Machine-learning estimates, not calculations

TmAu(110) (Pm-3m) on ScB2(10-11) (P6/mmm) was studied in surrogate r²SCAN+rVV10, where its separation work equals 2.52 J/m².

Within surrogate r²SCAN+rVV10, Ru2Si(010) (Pnma) on CdTe(110) (F-43m) (remark: this method failed a lab check: work of separation) is found to have a separation work of 1.49 J/m².

FeAl6(001) (Cmcm) on RbSmSe2(0001) (R-3m) was studied in surrogate r²SCAN+rVV10 (remark: this method failed a lab check: work of separation), where its separation work equals 0.28 J/m².

Cu(111) (Fm-3m) on V3S(100) (I-42m) was studied in surrogate r²SCAN+rVV10, where its separation work equals 2.9 J/m².

Within surrogate r²SCAN+rVV10, I4/mcm CoSn2(110) on P63/mmc Ti(0001) is found to have a separation work of 3.36 J/m².

Within surrogate r²SCAN+rVV10, Mo2N(001) (I4_1/amd) on RbSmS2(0001) (R-3m) (remark: this method failed a lab check: work of separation) is found to have a separation work of 0.32 J/m².

Within surrogate r²SCAN+rVV10, BaSe3(001) (P-42_1m) on Li3Sb(100) (Fm-3m) is found to have a separation work of 0.98 J/m².

Within surrogate r²SCAN+rVV10, In(001) (I4/mmm) on SrZnF4(001) (I4_1/a) (remark: this method failed a lab check: work of separation) is found to have a separation work of 0.3 J/m².

Within surrogate r²SCAN+rVV10, Pt2Te3(0001) (R-3m) on ZnSe(111)A (F-43m) (remark: this method failed a lab check: work of separation) is found to have a separation work of 0.41 J/m².

Within surrogate r²SCAN+rVV10, Ta(110) (Im-3m) on BaTiO3(210) (P4mm) (remark: this method failed a lab check: work of separation) is found to have a separation work of 2.35 J/m².

Within surrogate r²SCAN+rVV10, Co(111) (Fm-3m) on Sb2TeSe2(0001) (R3m) (remark: this method failed a lab check: work of separation) is found to have a separation work of 1.2 J/m².

Within surrogate r²SCAN+rVV10, Ba3SiO5(001) (I4/mcm) on ZrO2(001) (P4_2/nmc) is found to have a separation work of 1.31 J/m².

Pm-3n Nb3Sn(110) on Fd-3m LaRh2(110) was studied in surrogate r²SCAN+rVV10, where its separation work equals 5.26 J/m².

I41md TaAs(103) on Im-3m Nb(100) was studied in surrogate r²SCAN+rVV10, where its separation work equals 3.52 J/m².

NbAs(001) (I4_1md) on YB12(110) (Fm-3m) was studied in surrogate r²SCAN+rVV10, where its separation work equals 4.45 J/m².

Within surrogate r²SCAN+rVV10, Pa-3 RuS2(100) on Pca21 CoAsS(100) is found to have a separation work of 2 J/m².